Learned estimates of DFT results for real and hypothetical materials:

With ML-r2SCAN meta-GGA, we obtain for TbTl (space group Pbam, orthorhombic) a bulk modulus of 62 GPa.